Rough figures, taken from calculations and perturbed at random.

The grain boundary segregation energy per defect for a (10-14) grain boundary in Ru with O in hole 1, according to approximate r2SCAN (Ansatz, on a learned potential's structure, coarse mesh), is -2.32 eV.
Applied to AuCu3 on BP(110) (remark: this method failed its lab check), approximate r2SCAN with HSE06 band edges gives the electron barrier height as about 1.3 eV.
In this work, the rigid work of separation for NiTa/a-HfO$_{2}$ (remark: a learned potential made the glass) at the approximate r2SCAN level is 3.3 J/m^2.
Property: binding energy E$_{b}$ (neutral defects, energy cost of separating the pair); system: the phosphorus-vacancy pair (P$_\text{N}$–V$_\text{Ga}$) in GaN (remark: P_N–v_Ga(0) can rearrange into a lower defect; P_N–v_Ga can rearrange into a lower defect); approximate HSE06 value: about 2.95 eV.
Property: rigid work of separation; system: Ba$_{3}$Ti/a-Al$_{2}$O$_{3}$ (remark: a learned potential made the glass); approximate r2SCAN value: about 2.16 J/m^2.
The solute–vacancy pair binding energy (negative = repulsive) for Mo migration by the vacancy mechanism in Au (Fm-3m, fcc, on Au's site, paired with a vacancy of Au), according to approximate r2SCAN, is about 0.07 eV.
For the binding energy E$_{b}$ (neutral defects, energy cost of separating the pair) of the germanium-vacancy pair (Ge$_\text{Y}$–V$_\text{Y}$) in cubic O$_{3}$Y$_{2}$ (remark: the host may rearrange around Ge_Y–v_Y(0)), approximate HSE06 yields about 2.9 eV.
Approximate r2SCAN (VASP, on a learned potential's structure, coarse mesh) grain boundary segregation energy per defect for the Σ11(113) boundary of rhodium with H solute in interstice 1: about -0.16 eV.
The approximate r2SCAN data give the energy relative to the main interface site (As site, third atomic layer of GaAs) for the N-for-As or N-for-P substitution at the heterointerface of In$_{0.5}$Ga$_{0.5}$P on (001)-oriented GaAs (areal density 1.56 × 10¹⁴ cm⁻²) as 0.3 eV.
Estimated migration barrier along [1 0 0] for interstitial chromium diffusion in rutile GeO$_{2}$ (P4$_{2}$/mnm, tetragonal, +3 charge state, unpaired electrons: 3) (approximate HSE06): about 2.17 eV.
For the change in electron Schottky barrier height for Ga substituting for Si in atomic layer 2 (site 2, coordinated by 1 Ti, 2 Ge and 2 Si) in sample 2 of an amorphous Ti$_{0.50}$(Si,Ge)0.50 contact on Si$_{0.5}$Ge$_{0.5}$, the approximate HSE06 (VASP, unrelaxed) value is about 0.26 eV.
Entry for a barium dopant on a hafnium site in baddeleyite-type HfO$_{2}$ (remark: the host may rearrange around Ba_Hf(0)): approximate r2SCAN metastable acceptor ionization energy (0/−1) = 0.71 eV.
Result for interstitial molybdenum diffusion in bixbyite O$_{3}$Y$_{2}$ (Ia$\bar{3}$, cubic, +2 charge state, unpaired electrons: 2) (remark: If the spin changes on the way, to 4 unpaired electrons, the barrier in r2SCAN could be as low as 2.21 eV; If the spin changes on the way, to 4 unpaired electrons, the barrier in HSE06 could be as low as 2.28 eV), approximate HSE06 level, 3D migration barrier: about 2.7 eV.
